# Machine-learning estimates for possibly hypothetical materials

When Y$_7$MgZn$_5$Ir$_3$Rh$_2$ in Cmmm is calculated with ML-r2SCAN, the estimated bandgap energy is 0.00 eV.
We ran ML-r2SCAN on NaAuSe$_2$ in Imma and found that its estimated bandgap energy is 0.50 eV.